Properties predicted by machine learning for possibly hypothetical materials:

When Ta2C on InAs(001) is calculated with ML-r²SCAN, the interface energy E_int is 1.09 J/m^2.